Estimates from a network trained on simulations for materials that may not exist (not calculations):

With ML-r2SCAN and r2SCAN+rVV10, we obtain for NaCuSiTe4 in I-4 an electronic permittivity of 10.8.

With ML-r²SCAN, we obtain for Eu2TeI2 in R-3m an electronic permittivity by r2SCAN of 5.04.

With ML-r²SCAN, we obtain for HfOTe in P213 an electronic permittivity of 10.0.

With ML-HSE06, on the structure from r2SCAN, we obtain for TmBiFe2O6 in Pm an electronic permittivity in HSE06 of 5.68.